Ta<sub>2</sub>Ti<sub>6</sub>MnIn<sub>2</sub>C<sub>5</sub>(10-12) [P-3m1, No. 164] / ML-r2SCAN meta-GGA / ΔE_O* (r2SCAN): -2.73 eV
CaPd<sub>5</sub>Ge<sub>2</sub>(103) [I4/mmm, No. 139] / ML-r2SCAN meta-GGA / ΔE_Cl* (r2SCAN): -1.85 eV